Machine-learning estimates, not calculations

sinoite (disilicon dinitride oxide), C–Ag defect pair (C(O)–Ag(Si))
functional: ML-estimated HSE
binding energy (positive if they attract) (Ag_Si(+1) + C_O(+1) → Ag_Si–C_O(+2)): 3.63 eV

tetragonal rutile tin(IV) oxide, Nb–Be defect pair (Nb(Sn)–Be(Sn))
functional: estimated HSE
remark: shallow levels aren't counted
transition level below conduction band (+1/0): 2.19 eV

baddeleyite-type hafnium dioxide, interstitial vanadium atom adjacent to Sc replacing Hf
functional: ML-predicted HSE
binding energy (positive if they attract) (Sc_Hf(-1) + vanadium_i(0) → Sc_Hf–vanadium_i(-1)): 0.27 eV

c-elemental silicon, Zn–Al defect pair (Zn(Si)–Al(Si))
functional: ML-predicted HSE
binding energy (positive if they attract) (Fermi level at the valence band's top): 1.16 eV